Surrogate-model predictions

P63/mmc Ti2AlC(0001) on P4/mmm NbRu(101) | ML-estimated r²SCAN+rVV10 | interface separation energy: 4.9 J m-2
MoP(10-10) (P-6m2)/Ru7B3(10-10) (P6_3mc) | ML-estimated r²SCAN+rVV10 | interface separation energy: 3.9 J m-2
Fd-3m LaRu2(100) on Fm-3m ThSe(100) | ML-estimated r²SCAN+rVV10 | interface separation energy: 2.2 J m-2
Ta3B2(111) (P4/mbm)/Si3Ge(210) (P-4m2) [diamond structure (310)] | ML-estimated r²SCAN+rVV10 (remark: this method failed a lab check: work of separation) | interface separation energy: 3.7 J m-2
I4/mmm NbGa3(101) on Fm-3m CoSi2(111) | ML-estimated r²SCAN+rVV10 | interface separation energy: 2.8 J m-2
Zn(10-10) (P6_3/mmc)/SnO2(101) (P4_2/mnm) | ML-estimated r²SCAN+rVV10 (remark: this method failed a lab check: work of separation) | interface separation energy: 1.2 J m-2
TbAs(100) (Fm-3m)/WSe2(0001) (P6_3/mmc) | ML-estimated r²SCAN+rVV10 (remark: this method failed a lab check: work of separation) | interface separation energy: 0.4 J m-2
Pb(001) on LaAlO3(10−14) (rhombohedral perovskite structure) | ML-estimated r²SCAN+rVV10 (remark: this method failed a lab check: a work of adhesion's change between two substrates) | work of interfacial separation per unit area: 0.5 J m-2
Hf2Te(001) (C2/m)/Li(100) (Im-3m) | ML-estimated r²SCAN+rVV10 | interface separation energy: 1.1 J m-2
Ta6S(001) (C2/c)/BaSb2O6(10-11) (P-31m) | ML-estimated r²SCAN+rVV10 (remark: this method failed a lab check: work of separation) | interface separation energy: 4.1 J m-2
R-3m YOF(0001) on F-43m CdTe(100) | ML-estimated r²SCAN+rVV10 | interface separation energy: 0.3 J m-2
ZnAl2O4(110) (Fd-3m)/GaP(110) (F-43m) | ML-estimated r²SCAN+rVV10 | interface separation energy: 1.2 J m-2